Q: What does ML-r2SCAN+rVV10 give for BeKAs [P63/mmc, No. 194]?
A: The shear modulus is 34.2 GPa.

Q: What does ML-r2SCAN+rVV10 give for C22H18CuEr2P2O18 [P-1, No. 2]?
A: The shear modulus is 12.4 GPa.

Q: What does ML-r2SCAN+rVV10 give for YCa2KTe4 [Cmmm, No. 65]?
A: The shear modulus is 23.6 GPa.

Task: estimate the ML-r2SCAN result for WRh7Pt4Pd3Sr12 [P3m1, No. 156].
Answer: shear modulus 24.2 GPa